Learned estimates of DFT results for known or invented materials:

Formula & Symmetry & Functional & Absorption of a small sphere in water (400 to 700 nm) [μm²/μm³] \\
\hline
Tb5Sb3B & P63/mcm & ML-r2SCAN & 14.1 \\
Ba2AuAl2 & C2/m & ML-r2SCAN & 22.2 \\
Y6PdFe5 & P2/m & ML-r2SCAN & 20.4 \\
Sb5Fe & I4/mmm & ML-r2SCAN & 8.29 \\
NbV3Co12Bi2Pd6 & Pmm2 & ML-r2SCAN & 10.4 \\
In3BiAu4C8 & P21 & ML-r2SCAN & 15.3 \\
RhPdAg & P63/mmc & ML-r2SCAN & 14.8 \\
SrLa3Fe & P-3 & ML-r2SCAN & 19.7 \\
Ta5InGaCo5Rh12 & R3m & ML-r2SCAN & 8.55 \\
Nb2Pt3Zn & P4/mmm & ML-r2SCAN & 12.9 \\
Fe24Co3NiAg4 & P-3m1 & ML-r2SCAN & 16.6 \\
AlMgRh4Ga2 & R-3m & ML-r2SCAN & 16.6 \\
Cu3CdLa6 & Cmmm & ML-r2SCAN+U & 23.8 \\
Ru3Pd4Eu & I4/mmm & ML-r2SCAN & 11.8 \\
Sc3Ir & Pnma & ML-r2SCAN+rVV10 & 16.4 \\
Gd2CH & P63/mmc & ML-r2SCAN & 15.4 \\
CrNiCu6 & P4/mmm & ML-r2SCAN & 17.5 \\
Ba2CoSb2 & C2/m & ML-r2SCAN+rVV10 & 15.4 \\
ZrMn2Ge2 & P321 & ML-r2SCAN & 13.9 \\
ScAu2Si2 & I4/mmm & ML-r2SCAN & 12.2 \\
Hf6VAl & I4/mmm & ML-r2SCAN & 14.9 \\
Sc2FeIn & R3m & ML-r2SCAN & 16.8 \\
Ni3CuAl3 & C2/m & ML-r2SCAN & 22.1 \\
Si7Ir & Fm-3m & ML-r2SCAN & 7.85 \\